| crystal | symmetry | case | theory | lattice thermal conductivity κ_pure of isotopically pure material [W/mK] |
|---|---|---|---|---|
| Ca3O2S | No. 9 | at 300 K | ML-r2SCAN+rVV10 | 5 |